Compound; Space group; Theory; Predicted energy gap [eV]
orthorhombic Pd6Ir5Zn; Immm; ML-r2SCAN; 0.00